Estimates, from a fitted model

Columns: ML-estimated volume per atom [Å³ per atom]; ML-estimated melting point [kelvins]; ML-estimated Debye temperature [kelvins]; ML-estimated compression modulus [GPa]; ML-estimated indentation hardness [GPa]
LaAsPt, 22.2 1862 238 107 3.73
La<sub>18</sub>Mg<sub>3</sub>Tl<sub>4</sub>O<sub>44</sub>, 15.64 1893 359 125 6.3
Hf<sub>2</sub>P<sub>17</sub>, 18.19 1201 381 63 6.6
Mg<sub>0.03</sub>Na<sub>0.97</sub>Zn<sub>2</sub>HSe<sub>2</sub>O<sub>7</sub>, 13.34 853 309 41.6 3.00
HgCs<sub>2</sub>Ge<sub>3</sub>Te<sub>8</sub>, 37.0 785 126 15.5 1.21
Sn<sub>3</sub>Na<sub>3</sub>Rb<sub>7</sub>Ge<sub>2</sub>F<sub>30</sub>, 16.04 920 251 27.0 1.29
InSeBr, 30.2 910 147 19.9 0.88
CoY<sub>3</sub>C<sub>4</sub>, 13.75 2106 514 146 12.2
Pr<sub>2</sub>CCl, 22.3 1713 279 74 3.91
Co<sub>2</sub>K<sub>8</sub>PH<sub>7</sub>S<sub>6</sub>, 21.4 774 238 19.8 1.49
CeTlSe2 (R-3m), 30.6 1528 172 38.2 1.45
Ga<sub>5</sub>Be<sub>6</sub>Cd<sub>3</sub>O<sub>16</sub>F, 10.49 1690 510 150 9.0
CoZr<sub>2</sub>Ba<sub>2</sub>Ge<sub>4</sub>S<sub>15</sub>, 23.6 1351 259 38.1 3.16
Hg2H4C4SI2N2, 17.92 515 135 10.9 1.13
NaO12P4Yb, 12.87 1303 436 60 7.3
Cs2AgBiBr1.08I4.92, 42.1 795 120 19.1 0.67